{"formula": "monoclinic TlCoTc2O8", "sg": "C2/m", "xc": "ML-HSE06", "predicted energy gap [eV]": 0.10}
{"formula": "trigonal Tl2MoSe4", "sg": "P31m", "xc": "ML-HSE06", "predicted energy gap [eV]": 1.19}
{"formula": "Rb3ThF7", "sg": "Cm", "xc": "ML-HSE06", "predicted energy gap [eV]": 7.98}
{"formula": "Na4Sr2TiAs4", "sg": "Cc", "xc": "ML-HSE06", "predicted energy gap [eV]": 1.76}
{"formula": "monoclinic Sr2Ca8La6Ag4Rh3Au", "sg": "C2", "xc": "ML-HSE06", "predicted energy gap [eV]": 0.00}
{"formula": "monoclinic PdOsS3", "sg": "P2/m", "xc": "ML-HSE06", "predicted energy gap [eV]": 0.00}
{"formula": "triclinic Fr2TlRuH6", "sg": "P-1", "xc": "ML-HSE06", "predicted energy gap [eV]": 1.93}
{"formula": "triclinic Cd2CAs2O6Cl2·5H2O", "sg": "P-1", "xc": "ML-DD-r2SCANH with spin-orbit coupling", "predicted energy gap [eV]": 7.14}
{"formula": "monoclinic ordered Hg0.25Mg0.75Te", "sg": "Pm", "xc": "ML-HSE06", "predicted energy gap [eV]": 1.95}
{"formula": "Al2SiS", "sg": "I-42d", "xc": "ML-G0W0 with spin-orbit coupling", "predicted energy gap [eV]": 2.05}
{"formula": "monoclinic Cd(NH3)2I2", "sg": "C2/m", "xc": "ML-HSE06", "predicted energy gap [eV]": 3.82}
{"formula": "monoclinic Na2ZnP4O12", "sg": "Cc", "xc": "ML-HSE06", "predicted energy gap [eV]": 7.13}
{"formula": "orthorhombic Ca2FeAlO5", "sg": "Pnma", "xc": "ML-HSE06", "predicted energy gap [eV]": 3.46}
{"formula": "monoclinic CuAg2SbP6Se4", "sg": "P21/m", "xc": "ML-QSGW", "predicted energy gap [eV]": 1.79}
{"formula": "tetragonal Rb4InBr5", "sg": "I4", "xc": "ML-DD-r2SCANH with spin-orbit coupling", "predicted energy gap [eV]": 5.17}
{"formula": "monoclinic Zn2InGaAs2Te2", "sg": "Pm", "xc": "ML-HSE06", "predicted energy gap [eV]": 1.01}
{"formula": "TcBiAsSO12", "sg": "C2/c", "xc": "ML-HSE06", "predicted energy gap [eV]": 3.07}
{"formula": "monoclinic BaRa3Ag4As4", "sg": "C2/m", "xc": "ML-HSE06", "predicted energy gap [eV]": 0.54}
{"formula": "monoclinic SiSb7O15F9", "sg": "Cc", "xc": "ML-DD-r2SCANH", "predicted energy gap [eV]": 4.83}
{"formula": "orthorhombic Mg4ZrN4", "sg": "Cmcm", "xc": "ML-HSE06", "predicted energy gap [eV]": 2.51}
{"formula": "RbIn3Ta3WO12", "sg": "R-3m", "xc": "ML-HSE06", "predicted energy gap [eV]": 0.00}
{"formula": "orthorhombic ZrPt4Si2", "sg": "Pnnm", "xc": "ML-HSE06", "predicted energy gap [eV]": 0.00}
{"formula": "monoclinic KAs", "sg": "P21/c", "xc": "ML-HSE06 with spin-orbit coupling", "predicted energy gap [eV]": 1.38}
{"formula": "tetragonal K2InAlSe4", "sg": "I4mm", "xc": "ML-DD-RSH-CAM with spin-orbit coupling", "predicted energy gap [eV]": 3.59}
{"formula": "orthorhombic LaZrSbO6", "sg": "Pna21", "xc": "ML-HSE06", "predicted energy gap [eV]": 5.24}
{"formula": "Cs3Rb2IrSe6", "sg": "C2/m", "xc": "ML-HSE06", "predicted energy gap [eV]": 0.60}
{"formula": "tetragonal SiTeO5", "sg": "I-4", "xc": "ML-HSE06", "predicted energy gap [eV]": 4.11}
{"formula": "triclinic Os2SiTe3", "sg": "P-1", "xc": "ML-HSE06", "predicted energy gap [eV]": 0.64}
{"formula": "hexagonal BaAuIn2Ni", "sg": "P-62m", "xc": "ML-HSE06", "predicted energy gap [eV]": 0.00}
{"formula": "orthorhombic CaMgSc8O10", "sg": "Pmm2", "xc": "ML-HSE06", "predicted energy gap [eV]": 0.00}
{"formula": "orthorhombic BaSrCu2O4", "sg": "Amm2", "xc": "ML-HSE06", "predicted energy gap [eV]": 2.93}
{"formula": "BaYAgTe3", "sg": "Cmcm", "xc": "an ML model of an optimally tuned hybrid with spin-orbit coupling", "predicted energy gap [eV]": 1.52}